{"formula": "crystalline Zr3Mo on amorphous HfO2", "xc": "ML-DFT (r2SCAN)", "remark": "a learned potential made the glass; this method failed a lab check", "effective work function [eV]": 3.6}